Learned estimates of DFT results:

We ran ML-HSE06 + SOC on the In0.3125Al0.6875As0.3125P0.6875–AlxGa1−xAs (x = 0.375) heterointerface, coherently strained to (001)-oriented GaAs (remark: this method failed a lab check) and found that its VBO (first layer − the second layer) is -0.45 eV.
When In0.1875Ga0.8125As0.5625P0.4375/Zn0.4375Cd0.4375Mg0.125Se on InAs(001) is calculated with ML-HSE06 + SOC (remark: this method failed a lab check), the VBO (first layer − the second layer) is 0.91 eV.
We ran ML-HSE06 + SOC on GaAs0.25Sb0.75/GaP on GaSb(110) (remark: this method failed a lab check) and found that its VBO (first layer − the second layer) is 0.42 eV.
We ran ML-HSE06 + SOC on the In0.25Al0.25Ga0.5Sb–AlAs heterointerface, coherently strained to (001)-oriented Al0.3125Ga0.6875P (remark: this method failed a lab check) and found that its VBO (first layer − the second layer) is 1.77 eV.
When the ZnxCd1−xS (x = 0.875)–GaAs1−xPx (x = 0.9375) heterointerface, coherently strained to (001)-oriented GaAs is calculated with ML-HSE06 + SOC (remark: this method failed a lab check), the VBO (first layer − the second layer) is -1.07 eV.
When In0.5Ga0.5P/AlAs0.3125P0.6875 on GaAs(110) is calculated with ML-HSE06 + SOC (remark: this method failed a lab check), the VBO (first layer − the second layer) is 0.31 eV.
When the InxAl1−xN (x = 0.375)–MgxZn1−xO (x = 0.375) heterointerface, coherently strained to (0001)-oriented ZnO is calculated with ML-HSE06 + SOC (remark: this method failed a lab check), the VBO (first layer − the second layer) is 0.28 eV.
We ran ML-HSE06 + SOC on the HgxCd1−xTe (x = 0.6875)–InSb heterointerface, coherently strained to (001)-oriented In0.625Al0.375Sb (remark: this method failed a lab check) and found that its VBO (first layer − the second layer) is -0.30 eV.
When the Hg0.6875Zn0.1875Cd0.125Te–HgxMg1−xTe (x = 0.0625) heterointerface, coherently strained to (001)-oriented CdTe is calculated with ML-HSE06 + SOC (remark: this method failed a lab check), the VBO (first layer − the second layer) is 0.91 eV.
When the In0.125Al0.0625Ga0.8125As0.75Sb0.25–In0.5Al0.5As0.75Sb0.25 heterointerface, coherently strained to (110)-oriented InP is calculated with ML-HSE06 + SOC (remark: this method failed a lab check), the VBO (first layer − the second layer) is 0.13 eV.
We ran ML-HSE06 + SOC on the Cd0.25Mg0.75Se0.6875Te0.3125–HgxMg1−xSe (x = 0.25) heterointerface, coherently strained to (001)-oriented InP (remark: this method failed a lab check) and found that its VBO (first layer − the second layer) is 0.47 eV.
We ran ML-HSE06 + SOC on In0.5Ga0.5As0.9375Sb0.0625/In0.125Al0.75Ga0.125As0.875P0.125 on InP(001) (remark: this method failed a lab check) and found that its VBO (first layer − the second layer) is 0.39 eV.
We ran ML-HSE06 + SOC on the Hg0.5625Mg0.4375S0.5625Te0.4375–Si1−xGex (x = 0.25) heterointerface, coherently strained to (001)-oriented Si0.875Ge0.125 (remark: this method failed a lab check) and found that its VBO (first layer − the second layer) is 0.05 eV.
We ran ML-HSE06 + SOC on GaSb/GaP0.375Sb0.625 on InAs(001) (remark: this method failed a lab check) and found that its VBO (first layer − the second layer) is 0.10 eV.
We ran ML-HSE06 + SOC on the InxGa1−xAs (x = 0.4375)–MgSe heterointerface, coherently strained to (110)-oriented GaAs (remark: this method failed a lab check) and found that its VBO (first layer − the second layer) is 1.93 eV.
When the ZnxCd1−xSe (x = 0.3125)–CdxMg1−xSe (x = 0.8125) heterointerface, coherently strained to (001)-oriented Zn0.375Cd0.625Se is calculated with ML-HSE06 + SOC (remark: this method failed a lab check), the VBO (first layer − the second layer) is 0.09 eV.
When the InAs–AlxGa1−xSb (x = 0.1875) heterointerface, coherently strained to (001)-oriented InP is calculated with ML-HSE06 + SOC (remark: this method failed a lab check), the VBO (first layer − the second layer) is -0.63 eV.
When the InAs–In0.4375Al0.125Ga0.4375As heterointerface, coherently strained to (110)-oriented InP is calculated with ML-HSE06 + SOC (remark: this method failed a lab check), the VBO (first layer − the second layer) is 0.25 eV.
When the GaP–Al0.5Ga0.5As0.9375P0.0625 heterointerface, coherently strained to (001)-oriented GaAs is calculated with ML-HSE06 + SOC (remark: this method failed a lab check), the VBO (first layer − the second layer) is 0.03 eV.
When Ge/In0.5Al0.5P on GaAs0.75Sb0.25(001) is calculated with ML-HSE06 + SOC (remark: this method failed a lab check), the VBO (first layer − the second layer) is 1.29 eV.
We ran ML-HSE06 + SOC on the InxGa1−xAs (x = 0.625)–ZnS0.3125Se0.125Te0.5625 heterointerface, coherently strained to (001)-oriented InP (remark: this method failed a lab check) and found that its VBO (first layer − the second layer) is 0.36 eV.
When the MgS1−xSex (x = 0.6875)–In0.5Al0.5As0.75Sb0.25 heterointerface, coherently strained to (001)-oriented InP is calculated with ML-HSE06 + SOC (remark: this method failed a lab check), the VBO (first layer − the second layer) is -2.08 eV.
When the Si1−xGex (x = 0.78125)–Si1−xSnx (x = 0.09375) heterointerface, coherently strained to (110)-oriented Si0.8125Ge0.1875 is calculated with ML-HSE06 + SOC (remark: this method failed a lab check), the VBO (first layer − the second layer) is 0.42 eV.
When the In0.5625Al0.4375As0.0625P0.9375–Cd0.3125Mg0.6875S0.4375Se0.5625 heterointerface, coherently strained to (001)-oriented InP is calculated with ML-HSE06 + SOC (remark: this method failed a lab check), the VBO (first layer − the second layer) is 1.12 eV.